Surrogate-model predictions

{"formula": "P-3m1 TiTe2 (0001) with a P6_3/mmc Zr2InN (0001) overlayer", "xc": "estimated r2SCAN+rVV10", "interface separation energy [J/m^2]": 2}
{"formula": "Fm-3m Xe (100) with a Fd-3m LaMg2 (100) overlayer", "xc": "estimated r2SCAN+rVV10", "remark": "this method failed a lab check: work of separation", "interface separation energy [J/m^2]": 0.2}